Machine-learning estimates, not calculations

[ML-HSE06 hybrid DFT] bulk 2H-WS2, La diffusing interstitially, triply positive: migration barrier = 1.51 eV
[estimated HSE06 hybrid DFT] zircon-type ZrSiO4, Pt diffusing interstitially, net charge 0: migration barrier = 0.63 eV
[ML-r2SCAN meta-GGA] diamond-cubic C, Zr diffusing interstitially, singly positive: migration barrier = 2.45 eV
[estimated r2SCAN meta-GGA] zircon-type HfSiO4, Se diffusing interstitially, doubly negative: migration barrier = 0.64 eV
[surrogate HSE06 hybrid DFT] garnet Y3Al5O12, In diffusing interstitially, triply positive: migration barrier = 1.09 eV
[ML-estimated HSE06 hybrid DFT] AlAs (F-43m), Br migration by the interstitial mechanism, zinc-blende, charge -1: migration barrier = 1.04 eV
[ML-r2SCAN meta-GGA] wurtzite BeO, Br diffusing interstitially, singly positive: migration barrier = 1.84 eV
[surrogate HSE06 hybrid DFT] 3C-SiC, vacancy-mediated Sn diffusion on the Si sublattice, net charge 0: migration barrier = 5.48 eV